Estimates from a network trained on simulations for possibly hypothetical materials:

| compound | symmetry | method | shear modulus [GPa] |
|---|---|---|---|
| orthorhombic NaLiHgBr4 | Imma | ML-r2SCAN+rVV10 | 7.3 |
| hexagonal Zr3Ti3Mn2Sb4 | P-62m | ML-r²SCAN | 54 |
| orthorhombic HfMn6Ga6 | Immm | ML-r²SCAN | 73 |
| tetragonal Sr2IrRh3Si4 | P-4m2 | ML-r²SCAN | 69 |
| orthorhombic Nb5Al | Cmmm | ML-r²SCAN | 53 |
| monoclinic NdGeBO5 | P21/c | ML-r²SCAN | 69 |
| tetragonal Zr4Ta2VWC8 | I-4 | ML-r²SCAN | 196 |
| CsFeSn2O6 | I41/a | ML-r2SCAN+U | 27.4 |
| cubic Au3BS4 | P-43m | ML-r²SCAN | 15.9 |
| rhombohedral Tl2CaTe2 | R-3m | ML-r2SCAN+rVV10 | 16.2 |
| monoclinic Zr3Al4Ir3S4 | Pm | ML-r2SCAN+rVV10 | 54 |
| orthorhombic Ba9V3O16 | Imm2 | ML-r²SCAN | 30.5 |